{"compound": "ordered In0.5Ga0.5F2", "space_group": "Cc", "system": "interstitial Ga", "method": "ML-r²SCAN with HSE06 band edges", "remark": "further charges may be stable", "(0/−1) acceptor level above the valence band [eV]": 2.37}
{"compound": "ordered CdTe0.75Se0.25", "space_group": "P-43m", "system": "Li substitutional on Cd", "method": "ML-HSE06", "remark": "further charges may be stable", "(0/−1) acceptor level above the valence band [eV]": 0.06}